Learned estimates of DFT results

At the ML-DFT-r2SCAN level, non-crystalline 33.3Ta2O5-45SiO2-21.7La2O3 (mol%) (remark: a learned potential made the glass) shows a predicted band gap Eg including band-tail states of 4.01 eV.
According to ML-DFT-r2SCAN, non-crystalline 55.2Al2O3-27.6La2O3-7.6Ta2O5-9.5SiO2 (mol%) (remark: a learned potential made the glass) has a predicted band gap Eg including band-tail states of 4.21 eV.
According to ML-DFT-HSE06, non-crystalline As30Si10Ga7Se53 (remark: a learned potential made the glass) has a predicted band gap (tail states excluded) of 2.26 eV.
At the ML-r²SCAN+D3 level, non-crystalline Ge13Si17Se70 (remark: a learned potential made the glass) shows a predicted band gap (tail states excluded) of 1.94 eV.